Machine-learning estimates, not calculations

hexagonal NbAu₂ (112̄0)/tetragonal BaS₃ (101)
functional: ML-predicted r2SCAN+rVV10
remark: this method failed a lab check: work of separation
work of separation: 1.96 J/m²

interface between Ru (0001) and Si₃N₄ (101̄0) (α-silicon nitride structure)
functional: ML-predicted r2SCAN+rVV10
remark: this method failed its lab check
work of separation: 2.8 J/m²

P4/mmm PdHg(110) on P-3m1 BaMg2P2(0001)
functional: ML-predicted r2SCAN+rVV10
remark: this method failed a lab check: work of separation
work of separation: 1.24 J/m²

tetragonal MnPt (001)/orthorhombic PdS₂ (001)
functional: ML-predicted r2SCAN+rVV10
remark: this method failed a lab check: work of separation
work of separation: 2.16 J/m²

cubic HoMg (110)/orthorhombic CaTi₂O₄ (001)
functional: ML-predicted r2SCAN+rVV10
work of separation: 2.04 J/m²

cubic BeS (110)/orthorhombic Pb₂OClF (010)
functional: ML-predicted r2SCAN+rVV10
work of separation: 0.37 J/m²

cubic Au (110)/trigonal GeO₂ (101̄1)
functional: ML-predicted r2SCAN+rVV10
remark: this method failed a lab check: work of separation
work of separation: 1.33 J/m²

P63/mmc K3As(0001) on Fm-3m CeO2(111)
functional: ML-predicted r2SCAN+rVV10
work of separation: 0.65 J/m²

Fm-3m Pt(111) on R-3 ZnPdF6(01-12)
functional: ML-predicted r2SCAN+rVV10
remark: this method failed a lab check: work of separation
work of separation: 1.01 J/m²

tetragonal ZrAl₃ (101)/monoclinic HfS₃ (001)
functional: ML-predicted r2SCAN+rVV10
remark: this method failed a lab check: work of separation
work of separation: 1.65 J/m²

cubic Nb₃Au (111)/cubic NiAl (111)
functional: ML-predicted r2SCAN+rVV10
work of separation: 4.84 J/m²

hexagonal NbSe₂ (0001)/orthorhombic LiC (112)
functional: ML-predicted r2SCAN+rVV10
remark: this method failed a lab check: work of separation
work of separation: 0.4 J/m²

AgMg(110) on Co-ended CoSi(111) (FeSi structure)
functional: ML-predicted r2SCAN+rVV10
remark: this method has passed no lab check, and failed one on pairs that react
work of separation: 2.27 J/m²

cubic MgAu (100)/tetragonal Ba₂ZrO₄ (001)
functional: ML-predicted r2SCAN+rVV10
remark: this method failed a lab check: work of separation
work of separation: 0.97 J/m²

CuPd(110) on VB(111) (CrB structure)
functional: ML-predicted r2SCAN+rVV10
remark: this method has passed no lab check, and failed one on pairs that react
work of separation: 4.07 J/m²

Fm-3m ThO2(111) on P4/nmm PbClF(001)
functional: ML-predicted r2SCAN+rVV10
work of separation: 0.37 J/m²

orthorhombic Bi₂GeO₅ (100)/orthorhombic La₂TiO₅ (100)
functional: ML-predicted r2SCAN+rVV10
work of separation: 2 J/m²

Cmcm LaRh(010) on P63/mmc YSF(10-10)
functional: ML-predicted r2SCAN+rVV10
remark: this method failed a lab check: work of separation
work of separation: 1.09 J/m²

cubic HoTl (100)/tetragonal Ti₅Te₄ (110)
functional: ML-predicted r2SCAN+rVV10
work of separation: 1.75 J/m²

trigonal Ti₃O (0001)/tetragonal ZrSiSe (001)
functional: ML-predicted r2SCAN+rVV10
work of separation: 2.66 J/m²

NiAl(110) on TaB(101) (CrB structure)
functional: ML-predicted r2SCAN+rVV10
remark: this method has passed no lab check, and failed one on pairs that react
work of separation: 3.5 J/m²

cubic Cu₁₅Si₄ (100)/cubic ScAuSn (100)
functional: ML-predicted r2SCAN+rVV10
remark: this method failed a lab check: work of separation
work of separation: 2.22 J/m²

rhombohedral Y₂C (0001)/rhombohedral Sb (011̄5)
functional: ML-predicted r2SCAN+rVV10
work of separation: 2.17 J/m²

cubic LuIr₂ (111)/cubic Cu₃Au (100)
functional: ML-predicted r2SCAN+rVV10
work of separation: 3.81 J/m²

cubic Nb (110)/hexagonal Ti₃Al (101̄0)
functional: ML-predicted r2SCAN+rVV10
work of separation: 4.08 J/m²

I-42m Cu2CdSnS4(001) on Pmc21 InGaN2(010) [wurtzite (10-10)]
functional: ML-predicted r2SCAN+rVV10
work of separation: 1.13 J/m²

R-3m CuAlO2(01-12) on F-43m ZnTe(110)
functional: ML-predicted r2SCAN+rVV10
work of separation: 0.56 J/m²

hexagonal RhTe (101̄1)/triclinic Bi₄O₇ (100)
functional: ML-predicted r2SCAN+rVV10
remark: this method failed a lab check: work of separation
work of separation: 1.34 J/m²

trigonal SrMg₂N₂ (0001)/hexagonal CdBr₂ (0001) [4H polytype]
functional: ML-predicted r2SCAN+rVV10
work of separation: 0.31 J/m²

Immm Na2PtO2(001) on Immm Li2PdO2(001)
functional: ML-predicted r2SCAN+rVV10
work of separation: 1.31 J/m²

cubic ScPt₃ (111)/cubic Ni₃Si (111)
functional: ML-predicted r2SCAN+rVV10
work of separation: 3.87 J/m²

tetragonal PdHg (111)/cubic ZnSe (110)
functional: ML-predicted r2SCAN+rVV10
remark: this method failed a lab check: work of separation
work of separation: 0.93 J/m²